Surrogate-model predictions.

Crystal  Space group  Method  Remark  Predicted Eg (direct) [eV]
SrCaFeI3Cl3  P21/c  ML-DFT-HSE06  -  3.6
cubic SbScSe  P213, no. 198  ML-DFT-HSE06  -  1.3
tetragonal BiGaPt2Zr2  I-42d, no. 122  ML-DFT-r2SCAN  -  1.1
monoclinic B2Se7Tl2  C2/c, no. 15  ML-DFT-r2SCAN  -  1.7
monoclinic S5Sb4Te  P21/c, no. 14  ML-DFT-HSE06  -  1.5
trigonal CeCl6K2  P-3m1, no. 164  ML-DFT-HSE06  -  3.2
tetragonal AsAuRb2  P42/m, no. 84  ML-DFT-HSE06  -  1.7
orthorhombic Cu2MoO5  Cmce, no. 64  ML-r2SCAN+U  -  1.8
monoclinic AlNdO5Sr2  P21, no. 4  ML-r2SCAN+rVV10  4f levels left out  4.5
RbCaRhCl6  P-1  ML-r2SCAN+rVV10  -  2.1
Mg2BeCd3Te5Se4  P-1  ML-r2SCAN+rVV10  -  1.1
monoclinic F7IrRb3  Cm, no. 8  ML-DFT-HSE06  -  2.2
monoclinic GeSc2Se4  C2/m, no. 12  ML-r2SCAN+rVV10  -  1.2
monoclinic Al6Be3GeN12Si2  Pc, no. 7  ML-DFT-r2SCAN  -  5.0
H17C8SNO  P1  ML-GW (G0W0@r2SCAN)  -  7.7
monoclinic Br2Cr3I12Na4Tl2  P21, no. 4  ML-DFT-HSE06  -  1.7
monoclinic AuNa5Nd4O18Zn6  Cm, no. 8  ML-DFT-HSE06  4f levels left out  2.0
monoclinic Cu2Mn6Se7Te3TiZn  P2/m, no. 10  ML-DFT-HSE06  -  1.1
SrZnMn(PO4)2  P-1  ML-r2SCAN+U  -  3.8
Na3OCl  P63/mmc  ML-DFT-HSE06  -  3.2
monoclinic H14S2Si14  P21, no. 4  ML-DFT-HSE06  -  3.0
hexagonal Lu4O7Sr  P63/m, no. 176  ML-DFT-HSE06  -  4.8
Li4SO5  P-1  ML-DFT-r2SCAN  -  6.0
monoclinic CdIO4Tc  C2/m, no. 12  ML-DFT-HSE06  -  2.1